# Surrogate-model predictions for real and hypothetical materials (not calculations)

crystal  space group  system  functional  remark  result
β-Ga1.5In0.5O3/β-Al0.5In0.25Ga1.25O3 heterostructure, strained to β-Ga2O3 (001)  -  -  an ML model of a dielectric-dependent hybrid+SOC  this method failed a lab check  electron barrier from β-In0.5Ga1.5O3 into β-Al0.5In0.25Ga1.25O3 0.53 eV
TiTe/Ge(111) interface  -  -  ML-r2SCAN with HSE06 band edges  this method failed a lab check  ΦBn 0.50 eV
P-3m1 Sb2Te(0001) on Fd-3m MgRh2O4(110)  -  -  ML-r2SCAN+rVV10 with HSE06 band edges  this method failed a lab check  ΦBn 1.62 eV
BP  F-43m  S on P's site  ML-r2SCAN with HSE06 band edges  further charges may be stable  (+/0) thermodynamic transition level above the valence band edge 1.85 eV
C2/m As2Te3(001) with a F-43m LiAlSi(110) overlayer  -  -  ML-r2SCAN+rVV10  this method failed a lab check  work of separation 0.91 J m⁻²
Hf7CeO16  P-1, #2  -  ML-r²SCAN  without LO-TO splitting  highest-frequency Γ mode without LO–TO splitting 758 cm-1
NdBO3  Pnma, #62  -  ML-r²SCAN  -  ε∞ (r2SCAN) 3.53
film of Tm0.8Zr0.2O0.97N0.42 on GaN  -  -  ML-r2SCAN with hybrid band edges  a learned potential made the glass; this method failed a lab check; 4f levels left out  electron barrier from GaN into Tm0.8Zr0.2O0.97N0.42 1.00 eV
In2Te3  I41md, #109  Mg_{In} center  ML-r2SCAN+rVV10 with HSE06 band edges  further charges may be stable  (+/0) thermodynamic transition level above the valence band edge 0.22 eV
In(101) on MgCO3(10−14) (calcite structure)  -  -  ML-r2SCAN+rVV10  this method failed a lab check  work of separation 0.32 J m⁻²
CrSrSbOSe2  P21/m, #11  Na_{Sr} center  ML-r2SCAN with HSE06 band edges  further charges may be stable  (0/-) thermodynamic transition level above the valence band edge 0.03 eV
V2AlC/ZnSe(110) interface  -  -  ML-r²SCAN  -  interface energy 0.53 J m⁻²
MgScInSnS5  P-1  (1-10) surface  ML-r2SCAN+rVV10  -  specific surface energy 0.49 J m⁻²
Cr(110) on MoB2(10−14) (rhombohedral MoB2 structure)  -  -  ML-r2SCAN+rVV10  this method failed a lab check  work of separation 4.17 J m⁻²
P-43m Cu3NbSe4(110)/C2/m Gd3BiO3(100) heterointerface  -  -  ML-r2SCAN+rVV10 with HSE06 band edges  4f levels left out  hole barrier from Cu3NbSe4 into Gd3BiO3 -2.16 eV
RbHf6Te2O4F21  C2/m, #12  -  ML-r2SCANh  -  εs 9.8
RbTaCl6  R-3  -  ML-r2SCAN+rVV10  -  estimated band gap 3.12 eV
Pnma SrZrO3(010)/R-3m NaHF2(11-20) heterointerface, coincidence cell 3  -  -  ML-r2SCAN+rVV10 with HSE06 band edges  -  hole barrier from SrZrO3 into NaHF2 3.59 eV
amorphous Ga82Se18 oxide  -  -  ML-r2SCAN+rVV10  a learned potential made the glass  mass density (ρ) 4.98 g/cm3
Ge0.125Si0.875/Ge0.25Si0.75 heterostructure, strained to Si0.6875Ge0.3125 (001)  -  -  ML-HSE06+SOC  this method failed a lab check  hole barrier from Si0.875Ge0.125 into Si0.75Ge0.25 -0.07 eV
Y4MgIn9Pt2  Imm2  -  ML-GGA-PBEsol  -  ρ(300 K) 43.0 μΩ cm
Co3Ni3Ir2  Immm  -  ML-r²SCAN  -  plasma frequency 4.83 eV
Pt3Pb on BP(110)  -  -  ML-r²SCAN  -  interface energy 0.32 J m⁻²
LaBTeO5  Pbca  neutral O vacancy, O-rich  ML-r²SCAN  -  defect formation energy 3.38 eV
InPtTi2 (001) surface  C2/m, #12  -  ML-r²SCAN  -  meta-GGA (r2SCAN) adsorption energy for *F -1.87 eV
PbAg2Te3  Imm2, #44  -  ML-r2SCAN+rVV10  -  bulk modulus K 43.1 GPa
HgGaSe2  C2/c  (110) surface  ML-r2SCAN+rVV10  -  ionization potential (IP) 5.77 eV
Si2Se3S  C2  Se and Si on each other's sites, charge: 0  ML-r²SCAN  -  close anti-site pair energy 4.91 eV
Hf4NiAs  I422  Hf and As on each other's sites, charge: 0  ML-r²SCAN  -  close anti-site pair energy 2.41 eV
P42/mnm TiO2(101) on Fm-3m Na2Se(111)  -  -  ML-r2SCAN+rVV10  this method failed a lab check  work of separation 0.48 J m⁻²
ordered Cd0.5Zn0.5Se  Pna21, #33  H_{i} center  an ML model of the study of a defect (r2SCAN+rVV10, against HSE06's band edges)  further charges may be stable  formation energy of the defect with the Fermi level at mid-gap, under growth conditions that favour it 1.73 eV
Y2Lu2C3  I-4, #82  -  ML-r²SCAN  -  bulk modulus K 88 GPa